Machine-learning estimates, not calculations

P63/mmc Mg(0001) on Pm-3m ScF3(100) | surrogate r2SCAN+rVV10 (remark: this method failed a lab check: work of separation) | interfacial work of separation 0.6 J m-2
cubic ZrB12(100) on a tetragonal SnO(001) substrate | surrogate r2SCAN+rVV10 (remark: this method failed a lab check: work of separation) | interfacial work of separation 1.3 J m-2
face-centered cubic Rh(110) on an ε-GaSe(0001) substrate | surrogate r2SCAN+rVV10 (remark: this method failed a lab check: work of separation) | interfacial work of separation 1.2 J m-2
bcc Cr(100) on a B3 AlSb(110) substrate | surrogate r2SCAN+rVV10 (remark: this method failed a lab check: work of separation) | interfacial work of separation 1.9 J m-2
monoclinic CoGe(001) on a cubic ScSb(100) substrate | surrogate r2SCAN+rVV10 | interfacial work of separation 2.2 J m-2
orthorhombic Y3Ge5(001) on a tetragonal BaTiO3(100) substrate | surrogate r2SCAN+rVV10 (remark: this method failed a lab check: work of separation) | interfacial work of separation 1.3 J m-2
hexagonal Sc5Si3(0001) on a cubic Ca(111) substrate | surrogate r2SCAN+rVV10 | interfacial work of separation 1.7 J m-2
inverse perovskite Ti3AlN(100) on a tetragonal BaWO4(001) substrate | surrogate r2SCAN+rVV10 (remark: this method failed a lab check: work of separation) | interfacial work of separation 1.4 J m-2
β-Li3Sb(110) on a hexagonal BaNiO3(11-20) substrate | surrogate r2SCAN+rVV10 | interfacial work of separation 1.6 J m-2
Ca(001) on ZrO2(−111) (baddeleyite structure) | surrogate r2SCAN+rVV10 (remark: this method failed a lab check: a work of adhesion's change between two substrates) | interfacial work of separation 1.3 J m-2
cubic Laves phase LuIr2(111) on a trigonal BeF2(10-10) substrate | surrogate r2SCAN+rVV10 (remark: this method failed a lab check: work of separation) | interfacial work of separation 1.6 J m-2
Pmmn Ag3Sn(100) on P63/mmc InGaO3(0001) | surrogate r2SCAN+rVV10 (remark: this method failed a lab check: work of separation) | interfacial work of separation 0.7 J m-2
C11b TaNi2(112) on a hexagonal TaSi2(10-10) substrate | surrogate r2SCAN+rVV10 | interfacial work of separation 4.6 J m-2
Pmmn RuB2(100) on I-42m V3S(101) | surrogate r2SCAN+rVV10 | interfacial work of separation 3.7 J m-2
cubic PrH2(111) on a hexagonal Nb3S4(10-10) substrate | surrogate r2SCAN+rVV10 | interfacial work of separation 1.7 J m-2
monoclinic Pd5B2(100) on a Fe2P-type Pd2Si(11-21) substrate | surrogate r2SCAN+rVV10 | interfacial work of separation 3 J m-2
In(101) on Sr-ended SrZrO3(101) (orthorhombic perovskite structure) | surrogate r2SCAN+rVV10 (remark: this method failed a lab check: a work of adhesion's change between two substrates) | interfacial work of separation 0.7 J m-2
cubic ScPd3(111) on a CaCu5-type YCo5(0001) substrate | surrogate r2SCAN+rVV10 | interfacial work of separation 3.8 J m-2
ferroelectric orthorhombic HfO2(100) on a bixbyite Lu2O3(100) substrate | surrogate r2SCAN+rVV10 | interfacial work of separation 2.3 J m-2
tetragonal TiAl3(101) on a tetragonal Nb5Se4(110) substrate | surrogate r2SCAN+rVV10 | interfacial work of separation 1.9 J m-2
cubic La2Hf2O7(110) on a cubic ZnS(110) substrate | surrogate r2SCAN+rVV10 | interfacial work of separation 0.8 J m-2
delafossite PtCoO2(0001) on an orthorhombic Cu3Sn(100) substrate | surrogate r2SCAN+rVV10 | interfacial work of separation 4.8 J m-2
cubic BaNbO3(100) on a hexagonal PdTe(10-11) substrate | surrogate r2SCAN+rVV10 | interfacial work of separation 1.3 J m-2
orthorhombic V2B3(010) on an orthorhombic FeSe2(101) substrate | surrogate r2SCAN+rVV10 (remark: this method failed a lab check: work of separation) | interfacial work of separation 2.8 J m-2